Estimates, from a fitted model

# ML-estimated T_m [K]; ML-estimated shear modulus G [GPa]; ML-estimated average atomic volume [Å³]
CeBr4 777 8 33.1
Ca$_{2}$LaVO$_{6}$ 1818 42 14.51
AlSn 628 28 24.4
Cs2Hg3Br8 575 6.2 36.6
AgFe$_{2}$W$_{4}$ 1883 90 14.72
LiTmIBr3 884 9 31.1
Mg$_{2}$Ag 865 23 19.90
Sb$_{4}$Pd 783 26 25.4